Values estimated by a neural network (not first-principles results)

ML-r2SCAN run on amorphous boron silicon aluminum oxynitride (B₀.₄₆Si₀.₂₇Al₀.₂₇O₀.₆₀₇N₀.₆₈₅) (remark: a learned potential made the glass) finished: static relative permittivity = 6.5
ML-r2SCAN run on cubic ZnNiB (space group P-43m) finished: E_form = 0.0 eV atom⁻¹
ML-r²SCAN+rVV10 with HSE06 band edges run on Pt(001) on TiO2(110) (brookite structure) finished: electron Schottky barrier = 0.8 eV
ML-r2SCAN run on monoclinic BiTi₃Se(001) surface (space group P2₁/m) finished: adsorption energy of HCOO calculated with the r²SCAN functional = -3.1 eV
ML-HSE06 run on hexagonal CdCoO₂(20-21) surface (space group P6₃/mmc), from the bulk band edges finished: VBM depth below vacuum = 5.5 eV
ML-r²SCAN+rVV10 run on CuMnFeSe3 (space group P21/m) finished: estimated energy gap = 0.0 eV
ML-r2SCAN run on trigonal Au₂Ba₄C₂N(10-14) surface (space group P-3m1) finished: work function = 2.2 eV
ML-r²SCAN+rVV10 run on monoclinic ReNa₂Br₆(001) surface (space group C2/m) finished: VBM depth below vacuum = 6.6 eV